Q: What does ML-r2SCAN meta-GGA give for MgTcGaAl (Pmmm)?
A: The Ranganathan–Ostoja-Starzewski anisotropy index is 1.09.

Task: estimate the ML-r²SCAN+U result for Ba3Fe2TiO8 (Ama2, orthorhombic).
Answer: Ranganathan–Ostoja-Starzewski anisotropy index 0.33

Task: estimate the ML-r2SCAN meta-GGA result for Mg8AgAu3S16 (Fd-3m, cubic).
Answer: Ranganathan–Ostoja-Starzewski anisotropy index 0.41

Task: estimate the ML-r2SCAN meta-GGA result for Ca2Zn2FeNi7As8 (P4mm, tetragonal).
Answer: Ranganathan–Ostoja-Starzewski anisotropy index 0.200

Q: What does ML-r2SCAN meta-GGA give for W3Ni3Si (Fd-3m, cubic)?
A: The Ranganathan–Ostoja-Starzewski anisotropy index is 0.052.

Task: estimate the ML-r2SCAN meta-GGA result for CuZn2F6 (P21/c, monoclinic).
Answer: Ranganathan–Ostoja-Starzewski anisotropy index 1.39

Task: estimate the ML-r2SCAN meta-GGA result for Ca4NdDy3Rh (Cmc21, orthorhombic).
Answer: Ranganathan–Ostoja-Starzewski anisotropy index 0.42

Task: estimate the ML-r2SCAN meta-GGA result for TiMnFe12Pd (Cmme, orthorhombic).
Answer: Ranganathan–Ostoja-Starzewski anisotropy index 1.11

Q: What does ML-r2SCAN meta-GGA give for VSbO3 (R-3m, rhombohedral)?
A: The Ranganathan–Ostoja-Starzewski anisotropy index is 3.6.

Q: What does ML-r2SCAN meta-GGA give for LaRhP (P213, cubic)?
A: The Ranganathan–Ostoja-Starzewski anisotropy index is 0.37.

Task: estimate the ML-r2SCAN meta-GGA result for C2Sn2Pt2O (P4mm, tetragonal).
Answer: Ranganathan–Ostoja-Starzewski anisotropy index 5.0

Task: estimate the ML-r2SCAN meta-GGA result for Pd2Au3Al4Sn (P-4m2, tetragonal).
Answer: Ranganathan–Ostoja-Starzewski anisotropy index 0.81

Task: estimate the ML-r²SCAN+U result for ScCeO4 (I4122, tetragonal).
Answer: Ranganathan–Ostoja-Starzewski anisotropy index 1.34

Task: estimate the ML-r2SCAN meta-GGA result for Hf4ON3 (Pm-3m, cubic).
Answer: Ranganathan–Ostoja-Starzewski anisotropy index 1.02

Q: What does ML-r2SCAN meta-GGA give for TiPt3 (Pm-3m, cubic)?
A: The Ranganathan–Ostoja-Starzewski anisotropy index is 0.192.

Q: What does ML-r2SCAN meta-GGA give for MnPt2Zn (P-3m1, trigonal)?
A: The Ranganathan–Ostoja-Starzewski anisotropy index is 0.85.

Task: estimate the ML-r2SCAN meta-GGA result for HfZr7Np2As2S10 (P-4m2, tetragonal).
Answer: Ranganathan–Ostoja-Starzewski anisotropy index 0.99

Q: What does ML-r2SCAN meta-GGA give for ScNiRuSn (F-43m)?
A: The Ranganathan–Ostoja-Starzewski anisotropy index is 1.32.

Q: What does ML-r2SCAN meta-GGA give for La3Ca2Sb3O14 (R-3m, rhombohedral)?
A: The Ranganathan–Ostoja-Starzewski anisotropy index is 0.029.

Q: What does ML-r2SCAN meta-GGA give for Sc3Co5Pt10 (P-62m, hexagonal)?
A: The Ranganathan–Ostoja-Starzewski anisotropy index is 0.238.

Task: estimate the ML-r2SCAN meta-GGA result for BeAlON (Pca21, orthorhombic).
Answer: Ranganathan–Ostoja-Starzewski anisotropy index 0.142

Q: What does ML-r2SCAN meta-GGA give for Sr2O(SO4) (C2/m)?
A: The Ranganathan–Ostoja-Starzewski anisotropy index is 3.7.

Task: estimate the ML-r2SCAN meta-GGA result for K2PtRh2O6 (C2/m, monoclinic).
Answer: Ranganathan–Ostoja-Starzewski anisotropy index 1.98

Q: What does ML-r2SCAN meta-GGA give for Ca3PdAg3 (C2/m, monoclinic)?
A: The Ranganathan–Ostoja-Starzewski anisotropy index is 0.61.

Task: estimate the ML-r²SCAN+U result for Li2MnGeO4 (Pc).
Answer: Ranganathan–Ostoja-Starzewski anisotropy index 0.180

Q: What does ML-r2SCAN meta-GGA give for Sr2CuAuAs2 (P-6m2, hexagonal)?
A: The Ranganathan–Ostoja-Starzewski anisotropy index is 0.252.

Task: estimate the ML-r2SCAN meta-GGA result for EuTlSi (Pnma, orthorhombic).
Answer: Ranganathan–Ostoja-Starzewski anisotropy index 0.56

Task: estimate the ML-r2SCAN meta-GGA result for ScRh6Si4 (P-6m2, hexagonal).
Answer: Ranganathan–Ostoja-Starzewski anisotropy index 0.175

Q: What does ML-r2SCAN meta-GGA give for Cu3Zn3Al2 (Pmmm, orthorhombic)?
A: The Ranganathan–Ostoja-Starzewski anisotropy index is 7.2.

Task: estimate the ML-r2SCAN meta-GGA result for TcFe2 (Cmcm).
Answer: Ranganathan–Ostoja-Starzewski anisotropy index 0.57

Task: estimate the ML-r2SCAN meta-GGA result for HfSi2O6 (C2/c, monoclinic).
Answer: Ranganathan–Ostoja-Starzewski anisotropy index 0.70

Q: What does ML-r2SCAN meta-GGA give for RbNaTiO3 (Pna21, orthorhombic)?
A: The Ranganathan–Ostoja-Starzewski anisotropy index is 1.55.